ML-HSE06, on the structure from r2SCAN+rVV10 gives BaMgSnPbSe6 (P2_1) a HSE06 electronic dielectric constant of 7.9.
ML-HSE06 predicts that RbNbO3 (R-3c) has a high-frequency dielectric constant ε_∞ of 4.4.
ML-r2SCAN+U predicts that Ba3NiRuSbO9 (P-3m1) has a high-frequency dielectric constant ε_∞ of 5.1.
ML-r2SCANh predicts that Li3V5O14 (P31m) has a high-frequency dielectric constant ε_∞ of 4.6.
ML-r2SCAN predicts that K2ZrO3 (Cmcm) has a high-frequency dielectric constant ε_∞ of 3.0.
ML-r2SCAN gives LaHfV4Bi3Te3O24 (F222) a high-frequency dielectric constant ε_∞ of 5.0.
ML-HSE06 predicts that KPuVO5 (C2/c) has a high-frequency dielectric constant ε_∞ of 3.7.
ML-r2SCAN predicts that ordered Ba0.5Ca0.5F2 (Cmc2_1) has a high-frequency dielectric constant ε_∞ of 2.2.
ML-r2SCAN gives stannite-type Cu2ZnSnS4 a r2SCAN-calculated ε_inf of 9.
ML-HSE06 predicts that Sm2Ti3O9 (P-1) has a high-frequency dielectric constant ε_∞ of 4.7.
ML-HSE06 predicts that Sb2CrO8 (Cmm2) has a high-frequency dielectric constant ε_∞ of 4.8.
ML-HSE06 gives CrRhCl6 (R3) a high-frequency dielectric constant ε_∞ of 4.3.
ML-HSE06 gives K2TcI4Br2 (P1) a high-frequency dielectric constant ε_∞ of 4.3.
ML-r2SCAN and r2SCAN+rVV10 gives CsCdAlTe3 (Cm) a high-frequency dielectric constant ε_∞ of 5.7.
ML-HSE06 predicts that AlTlMo2O8 (P-3m1) has a high-frequency dielectric constant ε_∞ of 3.2.
ML-r2SCAN predicts that Ti3Au4Sn4 (P-4n2) has a high-frequency dielectric constant ε_∞ of 24.
ML-HSE06 predicts that La2MgGeO6 (P2_1/c) has a high-frequency dielectric constant ε_∞ of 4.1.
ML-HSE06 gives Ag4WO5 (P-1) a high-frequency dielectric constant ε_∞ of 5.4.
ML-HSE06 predicts that Al3V4Fe3O20 (P-1) has a high-frequency dielectric constant ε_∞ of 4.8.
ML-r2SCAN gives YGaCO (P6_3mc) a r2SCAN-calculated ε_inf of 7.0.
ML-HSE06 predicts that K4Be6SiNi2F24 (P-6c2) has a high-frequency dielectric constant ε_∞ of 1.9.
ML-r2SCAN predicts that ordered Hf0.4Zr0.6MgAg2O4 (Imm2) has a r2SCAN-calculated ε_inf of 5.1.
ML-r2SCAN predicts that Ba(ClO3)2 (Fdd2) has a r2SCAN-calculated ε_inf of 2.6.
ML-r2SCAN gives Si(CN2)2 (Pn-3m) a r2SCAN-calculated ε_inf of 2.5.